a-Ta–La–W–O (21.2 at.% Ta, 6 at.% La, 2.7 at.% W and 70.1 at.% O); ML-r2SCAN (remark: a learned potential made the glass); static relative permittivity εr: 18.5
amorphous W49Zr30Hf21 oxide; ML-r2SCAN (remark: a learned potential made the glass); static relative permittivity εr: 13.6
a-Zr–Al–Ca–O–N (22.1 at.% Zr, 12.9 at.% Al, 5.2 at.% Ca, 41.9 at.% O and 17.9 at.% N); ML-r2SCAN (remark: a learned potential made the glass); static relative permittivity εr: 19.4
a-In–Ga–Ge–O (21.1 at.% In, 12.9 at.% Ga, 5.1 at.% Ge and 61 at.% O); ML-r2SCAN (remark: a learned potential made the glass); static relative permittivity εr: 13.7
a-Si–La–Mg–O (24.9 at.% Si, 6.1 at.% La, 5 at.% Mg and 64 at.% O); ML-r2SCAN (remark: a learned potential made the glass); static relative permittivity εr: 7.7
amorphous Co72Al26Mo2 oxide; ML-r2SCAN (remark: a learned potential made the glass); static relative permittivity εr: 12.2
a-Si–P–Y–O (24.7 at.% Si, 5.3 at.% P, 3 at.% Y and 67.1 at.% O); ML-r2SCAN (remark: a learned potential made the glass); static relative permittivity εr: 4.69
amorphous Si24Ba19S38Se19; ML-r2SCAN (remark: a learned potential made the glass); static relative permittivity εr: 9.9
a-Si–Ca–P–B–O (16.2 at.% Si, 10.1 at.% Ca, 7.2 at.% P, 2.5 at.% B and 64.1 at.% O); ML-r2SCAN (remark: a learned potential made the glass); static relative permittivity εr: 6.23
a-Zn40Ga5.7Sn1.9O52.4; ML-r2SCAN (remark: a learned potential made the glass); static relative permittivity εr: 12.4
amorphous Hf52Zr42Sc6 oxynitride with 15% N; ML-r2SCAN (remark: a learned potential made the glass); static relative permittivity εr: 23.3
a-Hf–Y–Al–O (25.8 at.% Hf, 7 at.% Y, 2.1 at.% Al and 65.2 at.% O); ML-r2SCAN (remark: a learned potential made the glass); static relative permittivity εr: 18.7
a-La–Zr–Si–Bi–O (13.4 at.% La, 11.6 at.% Zr, 7.6 at.% Si, 3.6 at.% Bi and 63.8 at.% O); ML-r2SCAN (remark: a learned potential made the glass); static relative permittivity εr: 19.9
a-Bi–In–Ti–Ga–O (24.6 at.% Bi, 12.3 at.% In, 1.6 at.% Ti, 1.2 at.% Ga and 60.3 at.% O); ML-r2SCAN (remark: a learned potential made the glass); static relative permittivity εr: 22.4
a-Al–Lu–O–N (30 at.% Al, 15.5 at.% Lu, 27.3 at.% O and 27.3 at.% N); ML-r2SCAN (remark: a learned potential made the glass); static relative permittivity εr: 12.6
amorphous Ge28Ga11Si10Te51; ML-r2SCAN (remark: a learned potential made the glass); static relative permittivity εr: 19.9
a-Bi–Y–O–N (34.1 at.% Bi, 10.2 at.% Y, 34 at.% O and 21.7 at.% N); ML-r2SCAN (remark: a learned potential made the glass); static relative permittivity εr: 25.2
amorphous Si74Zr21Ga5 oxide; ML-r2SCAN (remark: a learned potential made the glass); static relative permittivity εr: 5.88
a-Zr30Ge3.3O66.7; ML-r2SCAN (remark: a learned potential made the glass); static relative permittivity εr: 22.2
a-W–Mg–O–N (23.9 at.% W, 6 at.% Mg, 55.4 at.% O and 14.7 at.% N); ML-r2SCAN (remark: a learned potential made the glass); static relative permittivity εr: 12.9
a-La–Al–Sr–O–N (25.3 at.% La, 15.6 at.% Al, 5.1 at.% Sr, 29.2 at.% O and 24.8 at.% N); ML-r2SCAN (remark: a learned potential made the glass); static relative permittivity εr: 22.3
amorphous Al39Y29Ti20Hf12 oxynitride with 19% N; ML-r2SCAN (remark: a learned potential made the glass); static relative permittivity εr: 17.2
a-GeSbTeSe (atomic ratio Ge:Sb:Te:Se = 22:11:14:53); ML-r2SCAN (remark: a learned potential made the glass); static relative permittivity εr: 13.6
amorphous In65Ge21Al14 oxide; ML-r2SCAN (remark: a learned potential made the glass); static relative permittivity εr: 13.5
a-Zr–Nb–Al–O (13.5 at.% Zr, 12.9 at.% Nb, 5.8 at.% Al and 67.8 at.% O); ML-r2SCAN (remark: a learned potential made the glass); static relative permittivity εr: 20.3
amorphous Zn52Ag48 oxide; ML-r2SCAN (remark: a learned potential made the glass); static relative permittivity εr: 15.2
a-SiSbSe (atomic ratio Si:Sb:Se = 34:34:32); ML-r2SCAN (remark: a learned potential made the glass); static relative permittivity εr: 16.7
amorphous Ca44Al35Si14Hf7 oxide; ML-r2SCAN (remark: a learned potential made the glass); static relative permittivity εr: 10.5
amorphous Si85Cu6B6Y3 oxynitride with 25% N; ML-r2SCAN (remark: a learned potential made the glass); static relative permittivity εr: 5.39
amorphous Ge31Sb17Sn11Te41; ML-r2SCAN (remark: a learned potential made the glass); static relative permittivity εr: 39.3
a-Si–Zr–W–O–N (33.2 at.% Si, 2.6 at.% Zr, 1.9 at.% W, 32.4 at.% O and 29.9 at.% N); ML-r2SCAN (remark: a learned potential made the glass); static relative permittivity εr: 7.46
a-Sr–Si–Hf–O (18.1 at.% Sr, 15.4 at.% Si, 5.9 at.% Hf and 60.6 at.% O); ML-r2SCAN (remark: a learned potential made the glass); static relative permittivity εr: 10.4